Wherever a method is named below, the value is a machine-learned estimate of what it would give, not a calculation or measurement. Some random noise has been added.

For the relaxed separation energy per unit area of an overlayer of Ta(110) on TiAl-ended Ti3AlN(001) (antiperovskite type) with 4.5 nitrogen atoms per square nanometre at the buried interface (remark: not checked against measurements), ML-estimated r2SCAN yields 2.9 J/m^2.
Estimated cluster binding energy (isolated neutral vacancy and dopants minus the neutral cluster) for the vacancy-dopant cluster NZn3V in diamond cubic Si (Fd-3m) (ML-estimated HSE06): 7.2 eV.
With exchange and correlation described by ML-estimated r2SCAN, the relaxed work of separation (cost per unit area of detaching the film, with the impurity on the more favourable face) for an interface holding 8.6 atoms/nm² of boron between Zn(0001) and TaB(111) (CrB type) (remark: not checked against measurements) is about 1.9 J/m^2.
Note on the boron interstitial attached to the vacancy-centred In2V cluster in diamond-cubic Ge (Fd-3m): interstitial binding energy (relative to the existing neutral cluster and a distant neutral interstitial, positive if bound) with ML-estimated HSE06 is 4.3 eV.
In ML-estimated r2SCAN, the segregation energy (best interface site versus semiconductor bulk, negative values favour pile-up) associated with bismuth occupying one Si site where Pt2Ge meets Si(111) (remark: an idealized interface) is -1.3 eV.
Going by ML-estimated HSE06, the binding energy (positive if they attract) (between neutral defects) for interstitial Ru next to interstitial S in diamond cubic Si (Fd-3m) should be 0.7 eV.
